# Machine-learning estimates for real and hypothetical materials (not calculations)

ML-DD-RSH-CAM run on CoGaNO [Pmc21], carbon replacing nitrogen (CN) (remark: further charges may be stable) finished: transition level above valence band (+1/0) = 0.7 eV